Estimates from a network trained on simulations (not simulated directly).

Calculations on Nb-site vanadium in CsNb3O6(SeO3)2 [P-3m1] (in the growth environment that most promotes this defect) with ML-r²SCAN with HSE06 band edges (remark: further charges may be stable) yield a formation energy ΔE_f with the Fermi level at the center of the bandgap of 0.12 eV.
Calculations on Zr4PtAu3 [Pmm2] with ML-r2SCAN yield an elastic shear modulus of 38.4 GPa.